Properties predicted by machine learning

Compound	Space group	Method	Shear elastic modulus [GPa]
CaBi2Pd6	No. 191	ML-r²SCAN	23
Ba6RhCo	C2/m	ML-r²SCAN+rVV10	7
Cs3Zn2TaO6	No. 12	ML-r²SCAN+rVV10	26
Fr4MnCl6	P4/m	ML-r²SCAN+U+rVV10	8
Li4BaSb2	No. 166	ML-r²SCAN+rVV10	25
Ti2Nb6B24W11	No. 166	ML-r²SCAN	222
TiRhTe2	P4/nmm	ML-r²SCAN	17
Li4EuIn	No. 216	ML-r²SCAN	15